Estimates from a network trained on simulations for materials that may not exist (not calculations).

According to ML-r2SCAN meta-GGA, the (130) surface of YbAlB4 (space group Cmmm) has a surface energy σ of 2.10 J/m2.

At the ML-r²SCAN+rVV10 level, the (110) face of SrSm₂Te₄ (strontium samarium telluride) (space group I4̄2d) shows a surface energy σ of 0.66 J/m2.